Surrogate-model predictions for materials that may not exist

Within ML-r²SCAN, Mg5Ni (C2/m) is found to have an absorptive part of the interband relative permittivity at 1 eV of 40.

Y₃Cu₂Ga (P3̄m1) was studied in ML-r²SCAN, where its absorptive part of the interband relative permittivity at 1 eV equals 23.

Within ML-r²SCAN, La₃Pd₂Zn₄ (C2/m) is found to have an absorptive part of the interband relative permittivity at 1 eV of 45.

Rb2Ba6Y3In4Pd (P21/c) was studied in ML-r²SCAN, where its absorptive part of the interband relative permittivity at 1 eV equals 25.

ScAlFeBiPt2 (Pmm2) was studied in ML-r²SCAN, where its absorptive part of the interband relative permittivity at 1 eV equals 31.

Within ML-r²SCAN, ZrV₂Pd₃Pt₃ (C2/m) is found to have an absorptive part of the interband relative permittivity at 1 eV of 40.

Within ML-r²SCAN, Au₃Ti₂ (Ibam) is found to have an absorptive part of the interband relative permittivity at 1 eV of 32.

Within ML-r²SCAN, Sr₂Be (I4/mcm) is found to have an absorptive part of the interband relative permittivity at 1 eV of 24.

Within ML-r²SCAN, Ba₂In₅Sn (I4mm) is found to have an absorptive part of the interband relative permittivity at 1 eV of 33.

Within ML-r²SCAN, YMg₂Zr₂ (I4/mmm) is found to have an absorptive part of the interband relative permittivity at 1 eV of 38.

Ba2CaInC (P4/mmm) was studied in ML-r2SCAN+rVV10, where its absorptive part of the interband relative permittivity at 1 eV equals 14.

Within ML-r²SCAN, EuGaIn (P6̄2m) is found to have an absorptive part of the interband relative permittivity at 1 eV of 30.

Within ML-r²SCAN, PdZnCd₃ (Cmce) is found to have an absorptive part of the interband relative permittivity at 1 eV of 40.

Within ML-r²SCAN, SrPtZnGa₂ (I4̄m2) is found to have an absorptive part of the interband relative permittivity at 1 eV of 24.

Ba₁₄Sc₅P₇Se₁₃S₂ (P4mm) was studied in ML-r2SCAN+rVV10, where its absorptive part of the interband relative permittivity at 1 eV equals 0.6.

HfCoTiZn (F4̄3m) was studied in ML-r²SCAN, where its absorptive part of the interband relative permittivity at 1 eV equals 30.